Crystal; Symmetry; Method; Cohesive energy with spin-orbit coupling [eV/atom]
Sb2O9; P-1; ML-r²SCAN+rVV10; 3.5
Cr2Se9; C2/c; ML-r²SCAN+rVV10; 3.1
Sr2As2O2Te3; C2/m; ML-r2SCAN; 3.8
BiIn3Sc4Ca4O2; I4/mmm; ML-r2SCAN; 4.2
AuRh2Ba6As; Immm; ML-r2SCAN; 3.5
Ba4Se2Bi5; P2/m; ML-r²SCAN+rVV10; 3.4
Rh2Sb3; R-3c; ML-r2SCAN; 4.0
InGe2Te4; Cmcm; ML-r²SCAN+rVV10; 2.9